# Properties predicted by machine learning for materials that may not exist

Ba2NiS3 (C2/c) by ML-r2SCAN+U → energy distance to the next-lowest conduction band with the same spin orientation 0.0 eV